Estimates, from a fitted model

# ML-estimated stiffness coefficient C33 [GPa]; ML-estimated linear thermal expansion coefficient [10⁻⁶/K]
InMo3 (R-3c): 378, 7.2
CaCoOs (P-62m): 191, 11.6
Tm0.2Pr0.8: 62, 11.6